Approximate values from a learned model for known or invented materials (not simulated directly):

Pb15C4Se4N14 (P1), (1-32) surface | ML-r2SCAN | ionization potential 4.30 eV
amorphous SiO2–HfO2 dielectric stack incorporating a layer of Nb–Sm–O with cation fractions of 50% Nb and 50% Sm | ML-r2SCAN (remark: a learned potential made the glass; this method failed a lab check; the HfO2 is largely crystalline) | threshold shift -0.253 V